Machine-learning estimates, not calculations

Task: estimate the estimated HSE06 hybrid DFT result for Ti on Hf's site next to interstitial Cu in monoclinic HfO2 (P21/c) (remark: shallow levels aren't counted).
Answer: (+1/0) thermodynamic transition level above the valence band edge 3.34 eV